# Estimates from a network trained on simulations for real and hypothetical materials

When the interface of SiGe (Ge content 84.375%) with SiGe (Ge content 75%), strained to Si0.25Ge0.75 (110) is calculated with ML-HSE06+SOC, the estimated band gap of Si0.25Ge0.75 is 0.90 eV. We ran ML-HSE06+SOC on InAs0.875Sb0.125/Al0.875Ga0.125Sb on InAs0.6875Sb0.3125(001) and found that its estimated band gap of Al0.875Ga0.125Sb is 1.36 eV. When Ge/Si0.03125Ge0.96875 on Si(001) is calculated with ML-HSE06+SOC, the estimated band gap of Si0.03125Ge0.96875 is 0.479 eV. We ran ML-HSE06+SOC on the interface of AlGaAs (Al content 18.75%) with In0.375Al0.1875Ga0.4375As, strained to GaAs (001) and found that its estimated band gap of In0.375Al0.1875Ga0.4375As is 1.15 eV. When the interface of InGaAs (In content 87.5%) with GaAsSb (Sb content 50%), strained to GaAs (001) is calculated with ML-HSE06+SOC, the estimated band gap of GaAs0.5Sb0.5 is 0.85 eV. We ran ML-HSE06+SOC on the interface of InAsP (P content 62.5%) with InAlSb (In content 56.25%), strained to InAs (001) and found that its estimated band gap of In0.5625Al0.4375Sb is 0.86 eV. When the interface of CdSSe (Se content 37.5%) with In0.0625Al0.5Ga0.4375As0.375Sb0.625, strained to InP (001) is calculated with ML-HSE06+SOC, the estimated band gap of In0.0625Al0.5Ga0.4375As0.375Sb0.625 is 1.30 eV. When the interface of InAs with GaAsP (P content 87.5%), strained to In0.0625Al0.9375P (001) is calculated with ML-HSE06+SOC, the estimated band gap of GaAs0.125P0.875 is 2.04 eV. When the interface of ZnCdSe (Zn content 43.75%) with ZnTe, strained to GaAs (001) is calculated with ML-HSE06+SOC, the estimated band gap of ZnTe is 1.51 eV. We ran ML-HSE06+SOC on the interface of CdSeTe (Te content 12.5%) with In0.75Ga0.25As0.625P0.375, strained to InP (110) and found that its estimated band gap of In0.75Ga0.25As0.625P0.375 is 0.81 eV. We ran ML-HSE06+SOC on Si0.9375Ge0.0625/Si0.9375Sn0.0625 on Ge(001) and found that its estimated band gap of Si0.9375Sn0.0625 is 0.525 eV. We ran ML-HSE06+SOC on the interface of In0.375Al0.0625Ga0.5625As0.25P0.75 with In0.75Ga0.25As0.3125P0.6875, strained to Ge (110) and found that its estimated band gap of In0.75Ga0.25As0.3125P0.6875 is 1.24 eV. We ran ML-HSE06+SOC on GaSb/CdSe0.8125Te0.1875 on InP(001) and found that its estimated band gap of CdSe0.8125Te0.1875 is 1.11 eV. We ran ML-HSE06+SOC on the interface of Si0.625Ge0.34375Sn0.03125 with Ge, strained to Si0.25Ge0.75 (001) and found that its estimated band gap of Ge is 0.72 eV. When the interface of Si0.75Ge0.15625Sn0.09375 with Si0.65625Ge0.25Sn0.09375, strained to Ge (001) is calculated with ML-HSE06+SOC, the estimated band gap of Si0.65625Ge0.25Sn0.09375 is 0.70 eV. When GaSb/GaAs0.125P0.875 on Al0.5Ga0.5P(110) is calculated with ML-HSE06+SOC, the estimated band gap of GaAs0.125P0.875 is 2.07 eV.